Estimates, from a fitted model

# ML-estimated elastic constant C44 [GPa]; ML-estimated Young's modulus [GPa]; ML-estimated linear coefficient of thermal expansion [10⁻⁶ K⁻¹]; ML-estimated melting temperature [K]; ML-estimated bulk modulus [GPa]
Cs5Cr2I11: 5.3 13.7 35 792 10.6
Pt0.03Pd0.97: 74 134 12 1786 197
cubic perovskite RbSrF3: 16.0 56 21 1372 42.7
EuTi0.98Nb0.02O3: 109 253 9 2232 187
Ti0.6Sc0.4Ge1.92 [P6/mmm]: 66 186 13 1462 109
Zn2Ge [Fm-3m]: 40.0 86 18 795 72
RuTaO4: 103 251 4.2 1884 254
Ti1.1Al0.9: 87 189 11 1690 110
F2: 1.66 8.9 44 78.0 4.01
Sc0.95Al0.05: 32.1 79 11 1583 59
NbAgS3: 29.2 86 13 1310 86
CN3: 5.9 19.4 34 384 12.5
SrCo2Se9: 20.6 52 15 941 37.6
LiBrO3: 18.0 48.0 43 567 30.4
Cu0.0183Zn0.5917Mn0.45Fe1.94O4: 75 160 8 1689 172
Ag0.6Ni0.4 [No. 194]: 44.3 118 16 1197 129
Ti3Ge: 59 165 11 1851 119
Cs6RbSb4Br19: 7.5 17.7 35 921 12.8
Si0.016Al0.784Co6.32W0.88: 159 267 11 1546 210
HoAl7Pd5: 63 177 12 1632 137
CsCdH3 [No. 221]: 13.4 33.7 27 581 18.4
Na2Tm2HCl9: 9.7 22.7 25 688 19.2
TiS1.4Se0.6: 15.9 64 17 1368 44.2
Fe0.44Pd0.56: 93 176 13 1518 178